amorphous As55Se45 by ML-r2SCAN with HSE06's shift (remark: a learned potential made the glass; this method failed a lab check) → predicted optical band gap Eg from the Tauc plot 1.35 eV
Y2Hf8Sb3Te3Ir13 (space group #198) by ML-PBEsol + SOC → electrical resistivity at 300 K 77 μΩ·cm